A fitted model's guesses for real and hypothetical materials

Crystal  Space group  Case  Functional  Remark  Result
tetragonal Y8Ge3Te4Se  P4/m, tetragonal  -  ML-r²SCAN+rVV10  -  formation energy from the elements -1.55 eV/atom
Pd3Ir2Si3  Cmcm  -  ML-r2SCAN  -  estimated band gap Eg 0.00 eV
interface of BaxSr1−xTiO3 (x = 0.5) with SrTiO3 on a (001) BaHf0.75Ti0.25O3 substrate  -  -  an ML model of a dielectric-dependent hybrid + spin-orbit coupling  this method failed a lab check  VBO (Ba0.5Sr0.5TiO3 − SrTiO3) 0.00 eV
amorphous In14Ge13Sb26Se47  -  -  ML-r²SCAN+rVV10  a learned potential made the glass  Young's modulus 28.6 GPa
orthorhombic PdZr12SbC6Te4  P212121, orthorhombic  -  ML-r2SCAN  -  elastic shear modulus 74 GPa
tetragonal ScSiB2(211) slab  P42/mmc, tetragonal  -  ML-r2SCAN  -  E_vac − EF 3.93 eV
cubic GeTe(100) on a rhombohedral LaAlO3(11-20) substrate  -  -  ML-r²SCAN+rVV10  this method failed a lab check  work per unit area to separate the interface into two free surfaces 0.64 J/m^2
Co(10-10)/monolayer SnO  -  -  ML-r²SCAN+rVV10  -  ideal work of separation (unrelaxed) 1.62 J/m^2
monoclinic AcSb3S6  P21/m, monoclinic  Ac/Sb site exchange, charge: 0  ML-r²SCAN+rVV10  -  formation energy of a close antisite pair 0.15 eV
monolayer α-In2Se3 (tetrahedral In down) on Cd(10-10)  -  -  ML-r²SCAN+rVV10  -  ideal work of separation (unrelaxed) 0.32 J/m^2
cubic PdAuBi  F-43m, cubic  -  ML-r²SCAN+rVV10  -  formation energy from the elements -0.12 eV/atom
Cs2La2NpPa3O16  R-3m  -  ML-r2SCAN  -  electron effective mass m* 18.3 m_0